Machine-learning estimates for real and hypothetical materials:

ML-G0W0 with spin-orbit coupling gives ordered In₀.₂₅Ga₀.₇₅AlO₃ [P2₁/m] a predicted band gap of 5.78 eV. ML-DFT-HSE06 gives CaMg₂N₄ (calcium magnesium nitride) [Pnma] a predicted band gap of 0.93 eV. ML-DFT-HSE06 predicts that HgAu₂SiSe₂S₂ [C2] has a predicted band gap of 1.85 eV. ML-DFT-HSE06 gives Rb₂HfBrCl₅ [I4mm] a predicted band gap of 4.88 eV. ML-DFT-HSE06 predicts that BiB₇O₁₂ [P-1] has a predicted band gap of 6.17 eV. ML-DFT-HSE06 predicts that Rb2LiUTe4 [P2/m] has a predicted band gap of 1.00 eV. ML-DFT-HSE06 predicts that Y₃P₂Se [P4/mmm] has a predicted band gap of 0.00 eV. ML-DFT-HSE06 predicts that Rb₃BS₃ [P2₁/m] has a predicted band gap of 3.50 eV. ML-DFT-HSE06 gives YNbO₃ (yttrium niobium oxide) [P1] a predicted band gap of 1.99 eV. ML-GW (G₀W₀@r²SCAN) gives Tl₃NpO₄ (thallium neptunium oxide) [P6₃] a predicted band gap of 2.44 eV. ML-DFT-HSE06 predicts that BaTl2SiTe4 [C2221] has a predicted band gap of 1.34 eV. ML-G0W0 with spin-orbit coupling gives B1 CsI a predicted band gap of 6.36 eV.